Surrogate-model predictions

P21212 Pd7Se4(110) on Fm-3m Rb2Te(111) was studied in ML-r²SCAN+rVV10 (remark: this method failed a lab check: work of separation), where its work of separation equals 0.73 J/m².
Within ML-r²SCAN+rVV10, the hexagonal SrPd$_5$ (10$\bar{1}$0)/tetragonal MnO$_2$ (101) interface (remark: this method failed a lab check: work of separation) is found to have a work of separation of 2.45 J/m².
the cubic Ta$_3$Al$_2$C (110)/rhombohedral Ni$_3$Se$_2$ (01$\bar{1}$2) interface was studied in ML-r²SCAN+rVV10, where its work of separation equals 3.3 J/m².
Within ML-r²SCAN+rVV10, the hexagonal Hf$_5$Ge$_3$ (0001)/cubic Yb (111) interface is found to have a work of separation of 2.19 J/m².